Values estimated by a neural network (not simulated directly)

[ML-r2SCAN+rVV10] Ba3Sr2CaTe6 [C2/m], at 300 K: monoisotopic lattice thermal conductivity = 5 W/(m K)
[ML-DFT-r2SCAN] Li3BO3 [P21/c], at 300 K: monoisotopic lattice thermal conductivity = 7 W/(m K)
[ML-r2SCAN+rVV10] YInSe2 [Cm], at 300 K: monoisotopic lattice thermal conductivity = 1.2 W/(m K)
[ML-r2SCAN+rVV10] tetragonal LiBiSiS4 [P4/nnc], at a temperature of 300 K: monoisotopic lattice thermal conductivity = 1.8 W/(m K)
[ML-r2SCAN+rVV10] rhombohedral CdGaSbS [R3m], at a temperature of 300 K: monoisotopic lattice thermal conductivity = 13 W/(m K)
[ML-DFT-r2SCAN] CaAlZn2Ga3O9 [P42/nmc], temperature: 300: Tr(κL)/3 of the isotopically pure material at 300 K (BTE, r2SCAN functional) = 6 W/(m K)
[ML-DFT-r2SCAN] triclinic SnSbF5 [P-1], at a temperature of 300 K: monoisotopic lattice thermal conductivity = 0.8 W/(m K)
[ML-DFT-r2SCAN] rhombohedral Cd4CaO5 [R3m], at a temperature of 300 K: monoisotopic lattice thermal conductivity = 9 W/(m K)